ML-r2SCAN predicts that Zn3Pd4FeLa2 (P-4m2, no. 115) has a visible light transmittance of a 10 nm film of 31.0 %.
ML-r2SCAN gives Pt2LaSrGe4 (Amm2, no. 38) a visible light transmittance of a 10 nm film of 34.0 %.
ML-r2SCAN predicts that AuIn4Sr (F-43m, no. 216) has a visible light transmittance of a 10 nm film of 20.1 %.
ML-r2SCAN gives Al2CuSc2 (C2/m, no. 12) a visible light transmittance of a 10 nm film of 36.1 %.
ML-r2SCAN predicts that CuMgSr (Pnma, no. 62) has a visible light transmittance of a 10 nm film of 39.3 %.
ML-r2SCAN predicts that Rh5Ti2Ge (Pbam, no. 55) has a visible light transmittance of a 10 nm film of 10.3 %.
ML-r2SCAN predicts that SrRh2SnP (I4mm) has a visible light transmittance of a 10 nm film of 31.9 %.
ML-r2SCAN+rVV10 gives Y6As2Te3Se (C2/m, no. 12) a visible light transmittance of a 10 nm film of 63.3 %.
ML-r2SCAN gives AuCrNi2La6 (R3, no. 146) a visible light transmittance of a 10 nm film of 25.1 %.
ML-r2SCAN gives Pd2Ga2Mg (P4/mbm, no. 127) a visible light transmittance of a 10 nm film of 21.5 %.
ML-r2SCAN gives Pd8Co2S (P2/m) a visible light transmittance of a 10 nm film of 21.4 %.
ML-r2SCAN gives CuLi2P (P63/mmc, no. 194) a visible light transmittance of a 10 nm film of 55.1 %.